Estimates from a network trained on simulations for known or invented materials.

We ran ML-r2SCAN on amorphous nickel-tungsten-magnesium-boron (37 at.% Ni, 25 at.% W, 8 at.% Mg and 30 at.% B) (remark: a learned potential made the glass) and found that its formation energy per atom (E_form) is -0.04 eV per atom.

When Pd₃Sn deposited on Si(100) is calculated with ML-r²SCAN with HSE06 band edges (remark: this method failed a lab check), the barrier height Φ_Bn is 0.59 eV.

We ran ML-r2SCAN on the (210) facet of YbSiO₃ (space group Pm-3m) and found that its electron work function is 3.03 eV.

We ran ML-r2SCAN on the (211) facet of Nb₂Ca intermetallic (space group Pnma) and found that its adsorption energy E_ads of H at the r2SCAN level is -1.01 eV.

We ran ML-DD-RSH-CAM on Al on Be's site in HgBeTe2 (space group I-42d) (remark: further charges may be stable) and found that its (+/0) defect level above the top of the valence band is 2.05 eV.

We ran ML-r2SCAN on the (10-11) facet of sodium selenide (Na₂Se₂) (space group P6₃/mmc) and found that its VBM depth below vacuum is 3.67 eV.

When the Ga₀.₆₈₇₅In₀.₃₁₂₅As/Cd₀.₃₇₅Mg₀.₆₂₅S₀.₆₂₅Se₀.₃₇₅ heterojunction, coherently strained to (001)-oriented In₀.₂₅Al₀.₇₅As is calculated with ML-HSE06+SOC (remark: this method failed a lab check), the VBM of In₀.₃₁₂₅Ga₀.₆₈₇₅As relative to Cd₀.₃₇₅Mg₀.₆₂₅S₀.₆₂₅Se₀.₃₇₅ is 1.70 eV.

We ran ML-r2SCAN on ordered Ag₂Sr₂Zr₀.₅Ti₀.₅O₅ (space group P4) and found that its shear modulus of elasticity is 34.6 GPa.

We ran ML-r2SCAN on NiTcMnTi₃O (space group I4₁md) and found that its K_0 is 182 GPa.

We ran ML-HSE06 on strontium manganese oxide (SrMn₂O₃) (space group P422) and found that its optical dielectric constant is 3.97.

We ran ML-r2SCAN on the (010) facet of rhodium iron germanide (Rh₂FeGe) (space group P2/c) and found that its electron work function is 4.72 eV.

We ran ML-r²SCAN+rVV10 on the (111) facet of lutetium selenide (LuSe₂) (space group P4/nmm) and found that its electron work function is 4.79 eV.

We ran ML-r2SCAN on a stack with a mixed oxide of europium (50%) and germanium (50%) between amorphous SiO₂ and amorphous HfO₂ (remark: a learned potential made the glass; this method failed a lab check; the HfO2 is largely crystalline) and found that its ΔV_T is -0.279 V.

When PtSi(011) (Pnma) deposited on LaN(100) (Fm-3m) is calculated with ML-r²SCAN+rVV10 with HSE06 band edges (remark: this method failed a lab check), the barrier height Φ_Bn is -0.51 eV.

When the InP₀.₆₂₅As₀.₃₇₅/Al₀.₉₃₇₅In₀.₀₆₂₅Sb heterojunction, coherently strained to (001)-oriented InAs is calculated with ML-HSE06+SOC (remark: this method failed a lab check), the VBM of InAs₀.₃₇₅P₀.₆₂₅ relative to In₀.₀₆₂₅Al₀.₉₃₇₅Sb is -0.45 eV.

When Al(110) (Fm-3m) deposited on BiS₂(110) (C2/m) is calculated with ML-r²SCAN+rVV10 with HSE06 band edges (remark: this method failed a lab check), the barrier height Φ_Bn is 0.29 eV.

When calcium lead titanium oxide (CaPbTi₂O₆) (space group Pmc2₁) is calculated with ML-r2SCAN, the K_0 is 132 GPa.

We ran ML-r²SCAN+rVV10 with HSE06 band edges on Ca(111) (Fm-3m) deposited on Ho₂O₂Se(0001) (P-3m1) (remark: this method failed a lab check; 4f levels left out) and found that its barrier height Φ_Bn is 0.34 eV.

When rubidium palladium selenide (Rb₂Pd₃Se₄) (space group Fmmm) is calculated with ML-HSE06, the optical dielectric constant is 6.56.

When Sr4GaON3 (space group Pbca) is calculated with ML-r2SCAN, the formation energy per atom is -1.24 eV per atom.

We ran ML-r2SCAN on the a-Al₂O₃/Mn₃Pd interface (remark: a learned potential made the glass) and found that its work of adhesion W_ad for rigid separation is 1.35 J m⁻².

When a dilute Ta solute in body-centered cubic Nb is calculated with ML-r2SCAN, the enthalpy of dissolution of the solute from its elemental form is -0.01 eV.

We ran ML-HSE06+SOC on the Ga₀.₄₃₇₅In₀.₅₆₂₅As/Cd₀.₄₃₇₅Hg₀.₅₆₂₅Te heterojunction, coherently strained to (110)-oriented CdTe (remark: this method failed a lab check) and found that its VBM of In₀.₅₆₂₅Ga₀.₄₃₇₅As relative to Hg₀.₅₆₂₅Cd₀.₄₃₇₅Te is 0.14 eV.

We ran ML-r²SCAN+rVV10 on the (0001) facet of B₆P (space group R-3m) and found that its VBM depth below vacuum is 5.78 eV.

When the (010) facet of calcium indium phosphide (Ca₃In₂P₄) (space group C2/c) (from the bulk band edges) is calculated with ML-r2SCAN, the VBM depth below vacuum is 3.91 eV.

When thorium hafnium oxide (Th₂HfO₆) (space group P-3m1) is calculated with ML-r2SCAN (remark: without LO-TO splitting), the maximum zone-center phonon frequency (no LO-TO splitting) is 653 1/cm.

When AlB₂(0001) (P6/mmm) deposited on CdS(110) (F-43m) is calculated with ML-r²SCAN+rVV10 with HSE06 band edges (remark: this method failed a lab check), the barrier height Φ_Bn is -0.06 eV.

When rubidium thallium protactinium bromide (RbTlPaBr₆) (space group P-31c) is calculated with ML-HSE06, the predicted VBM–CBM gap is 3.29 eV.

We ran ML-r2SCAN on the (110) surface of CsDy(CO3)2 (space group C2/c) (from the bulk band edges) (remark: 4f levels left out) and found that its VBM depth below vacuum is 6.77 eV.

We ran ML-r²SCAN on a learned potential's paths on scandium vacancy (V_Sc) diffusion in Sc₅SiB₂ (space group I4/mcm) (path: the easiest) and found that its migration barrier E_m is 0.87 eV.

When AlCaO₄B (space group Pnma) is calculated with ML-r2SCAN, the optical dielectric constant is 2.87.

When the SrTe(100) (Fm-3m)/CdZnTe₂(001) (P-4m2) [zincblende (100)] interface, fit 2 is calculated with ML-r²SCAN+rVV10 (remark: this method failed a lab check), the work of separation (WoS) is 0.57 J m⁻².